{"formula": "monoclinic Sr5P3O12F", "sg": "No. 5", "xc": "ML-r2SCAN + spin-orbit coupling", "valence spin splitting coefficient α [eV Å]": 0.0516}
{"formula": "cubic Ra2YUSe6", "sg": "No. 225", "xc": "ML-r2SCAN", "distance to the next valence band of its spin [eV]": 0.000}
{"formula": "monoclinic GaB2O4", "sg": "No. 15", "case": "(100) facet, from the bulk band edges", "xc": "ML-r2SCAN+U", "electron affinity [eV]": 2.85}
{"formula": "rhombohedral Ni10Si3O16", "sg": "No. 166", "xc": "ML-r2SCAN+U", "vibrational free energy (600 K) [meV/atom]": -16}
{"formula": "orthorhombic ZnCdMo2O8", "sg": "No. 67", "xc": "ML-r2SCAN shifted to the HSE06 gap", "onset of direct absorption at 1 per μm [eV]": 4.85}
{"formula": "tetragonal Sr5Sb3F", "sg": "No. 140", "xc": "ML-r2SCAN+rVV10 and r2SCAN", "hole polaron mass [m_e]": 0.46}
{"formula": "monoclinic CsAu(IO3)4", "sg": "No. 5", "xc": "ML-r2SCAN", "largest shear thickness coupling k2 [%]": 8.3}
{"formula": "rhombohedral LaAlO3 (10-14) grown on MgSe (100)", "xc": "ML-r2SCAN+rVV10", "shortest distance across [Å]": 1.97}
{"formula": "tetragonal Pt5CuSb", "sg": "No. 123", "xc": "ML-r2SCAN", "resistivity times mean free path along worst axis [×10⁻¹⁶ Ω m²]": 10.0}
{"formula": "orthorhombic La2VIn", "sg": "No. 26", "xc": "ML-r2SCAN", "reflectance (650 nm) [%]": 57.7}
{"formula": "triclinic BaLaF6", "sg": "No. 2", "xc": "ML-r2SCAN shifted to the HSE06 gap", "birefringence at long wavelengths": 0.46}
{"formula": "La3Pt4Si2", "sg": "C2/m", "xc": "ML-r2SCAN", "resistivity times mean free path along best axis [×10⁻¹⁶ Ω m²]": 16.0}
{"formula": "tetragonal Nb2VSe2", "sg": "No. 127", "xc": "ML-r2SCAN", "daylight through a 10 nm film [%]": 24.4}
{"formula": "hexagonal ZrZn15", "sg": "No. 187", "xc": "ML-r2SCAN", "reflectance (dip in reflectance) [%]": 68.5}
{"formula": "orthorhombic La2CoS", "sg": "No. 63", "xc": "ML-r2SCAN+rVV10", "elastic constant (C13) [GPa]": 49}
{"formula": "Mg2Al2Cu9Ir5", "sg": "P4/mmm", "xc": "ML-r2SCAN", "absorption of a small sphere in water (700 to 1350 nm) [μm²/μm³]": 5.09}
{"formula": "CaCo3Si2", "sg": "Imma", "xc": "ML-r2SCAN", "lead of parallel spins over the best other order [meV per magnetic atom]": -6}
{"formula": "CsPbH3", "sg": "C2/c", "xc": "ML-r2SCAN", "electron polaron mass [m_e]": 0.65}
{"formula": "rhombohedral Eu6Pa2C4Cl7", "sg": "No. 166", "xc": "ML-r2SCAN", "log moment slope with log volume": 0.02}
{"formula": "tetragonal Be6SiTeSeS6", "sg": "No. 121", "case": "Fe_Be, in the growth that favours it most", "xc": "ML-r2SCAN+rVV10 with HSE06 band edges", "remark": "further charges may be stable", "formation energy with Fermi level at valence band top (charge +1) [eV]": -0.34}
{"formula": "orthorhombic Sc3Al2ZnF3", "sg": "No. 55", "xc": "ML-r2SCAN", "rms Fermi velocity [×10⁵ m/s]": 3.23}
{"formula": "orthorhombic Zn3Au2In", "sg": "No. 26", "xc": "ML-r2SCAN", "states at Fermi level with spin-orbit coupling [per eV per atom]": 0.268}
{"formula": "tetragonal Li6SiO4(SO4)", "sg": "No. 141", "case": "La_Si", "xc": "ML-r2SCAN, against HSE06's band edges", "defect's deepest level, from the nearer band edge [eV]": 2.43}
{"formula": "tetragonal Sc10Cr3Sb3S24", "sg": "No. 124", "xc": "ML-r2SCAN", "elastic constant (C44) [GPa]": 34.6}